Machine-learning estimates, not calculations

We ran ML-HSE06 on a single Cl interstitial directly beside interstitial N in cubic BAs (F-43m) and found that its equilibrium binding energy at mid-gap is 1.95 eV.
We ran ML-predicted HSE06 on Ti on the Ga site paired with an extra, interstitial K atom in wurtzite GaN and found that its binding energy of the neutral pair is 0.21 eV.
We ran ML-predicted HSE06 on substitutional P on the Zn site paired with the Se_O substitutional defect at nearest-neighbour distance in crystalline InGaZnO4, with Ga and Zn ordered in rows and found that its binding energy (positive if they attract) (P_Zn(+1) + Se_O(0) → P_Zn–Se_O(+1)) is 0.3 eV.
We ran ML-predicted HSE06 on Ti at a site normally held by Al and a single Fe atom replacing Al side by side in θ-Al2O3 and found that its binding energy of the pair in charge state -1 is 0.26 eV.
We ran estimated HSE06 on the nearest-neighbour pair of Ta on the Zr sublattice and Se substituting for O in monoclinic ZrO2 (P21/c) and found that its Fermi-level-dependent binding energy at the host's own trapped hole's level is -0.61 eV.
We ran ML-estimated HSE06 on a nearest-neighbor pair of O in place of one C atom and N substituting for C in diamond (C) (remark: shallow levels aren't counted) and found that its 0/-1 thermodynamic level (from VBM) is 3.42 eV.
When a complex of a Be atom occupying a La site and substitutional F on the O sublattice in hexagonal La2O3 is calculated with estimated HSE06, the neutral-state association energy is 4.42 eV.
When the Ga-on-La substitution with one Cu atom in an interstitial position as its nearest neighbour in rhombohedral perovskite LaAlO3 is calculated with surrogate HSE06, the binding energy associated with Ga_La(0) + Cu_i(+3) → Ga_La–Cu_i(+3) is 1.15 eV.